ML-r2SCAN+rVV10 gives Cr(110) on ZnAl2O4(001) (spinel structure) (remark: this method failed a lab check) an ideal work of separation of 1.41 J/m^2.
ML-r2SCAN+rVV10 predicts that melt-quenched amorphous Ge–Se (23 at.% Ge and 77 at.% Se) (remark: a learned potential made the glass) has a dens. of 4.14 g/cc.
ML-r2SCAN+rVV10 predicts that B20H15ClN2O (P-1) has a CBM effective mass of 7.5 m₀.
ML-r2SCAN+rVV10 with HSE06 band edges gives 1L-HfS2 in contact with Pb(110) (remark: this method failed a lab check) a φBn of 0.24 eV.
ML-r2SCAN gives Hf7Pd3 (P4/nmm) a modulus of elasticity in shear of 53 GPa.
ML-r2SCAN+U predicts that LaNiF5 (C2/c) has a hole effective mass of 13.9 m₀.
ML-HSE06 gives a Sc self-interstitial in ScCo3Ag3SbO6 (P-3m1) (remark: further charges may be stable) a (+/0) CTL above the VBM of 1.22 eV.
ML-HSE06 gives Co on Cd's site in Mg2Cd2Sn3GeP8 (P-1) (remark: further charges may be stable) a (+/0) CTL above the VBM of 0.04 eV.
an ML model of a dielectric-dependent hybrid with spin–orbit coupling predicts that the junction between KNbO3 and Sr0.5Pb0.5Sn0.5Ti0.5O3, coherently strained to (001)-oriented SrTiO3 (remark: this method failed a lab check) has a valence band offset of KNbO3 with respect to Sr0.5Pb0.5Sn0.5Ti0.5O3 of -0.92 eV.
ML-r2SCAN+rVV10 predicts that 1L-GaSe in contact with Ta(110) has an energy per unit area to separate the interface into unrelaxed slabs of 4.20 J/m^2.
ML-r2SCAN predicts that a dilute Hf dopant in fcc gold has an enthalpy of solution from the pure element of -1.80 eV.
ML-r2SCAN gives Fr2Sn(NH2)6 (P-3) a CBM effective mass of 0.39 m₀.
ML-r2SCAN predicts that the (113) surface of Fe2IrBe (P42/mmc) has a surface energy of 2.44 J/m^2.
ML-r2SCAN+rVV10 with HSE06 band edges gives SrF2(111) [Fm-3m] on top of SrF2(110) [Fm-3m] a valence band offset of the film with respect to the substrate of 0.08 eV.
ML-r2SCAN predicts that MgGa2SnO6 (P63) has a modulus of elasticity in shear of 75 GPa.
ML-r2SCAN predicts that Tb2IrCd (P21/m) has a bulk resistivity at room temperature of 39.1 μΩ cm.
ML-HSE06 gives Cs2Sr2BiAs (P1) an ion-clamped dielectric constant of 5.96.
ML-HSE06 gives Fr2O2H2SeCl4 (Cmc21) an ion-clamped dielectric constant of 3.06.
ML-r2SCAN+rVV10 predicts that amorphous Zr81La19 oxide (remark: a learned potential made the glass) has an E of 125 GPa.
ML-r2SCAN predicts that a neutral Ga vacancy defect in Ti3GaAl2N (Fd-3m) (Ga-rich) has a formation enthalpy of 2.14 eV.
ML-r2SCAN gives LaZrAs2 (Cmcm) a bulk resistivity at room temperature of 53 μΩ cm.
ML-HSE06 gives ThTaN3 (1 0 0) (Pnma) (from the bulk band edges) an ionisation energy of 5.30 eV.
ML-r2SCAN gives YCo2B2 (0 2 1) (C2/c) a meta-GGA (r2SCAN) adsorption energy for *H of -0.98 eV.
an ML model of a dielectric-dependent hybrid with spin–orbit coupling predicts that the junction between Bi0.5Y0.5GaO3 and Ba0.5Pb0.5Sn0.25Ti0.75O3, coherently strained to (001)-oriented CaZrO3 (remark: this method failed a lab check) has a valence band offset of Y0.5Bi0.5GaO3 with respect to Ba0.5Pb0.5Sn0.25Ti0.75O3 of 0.26 eV.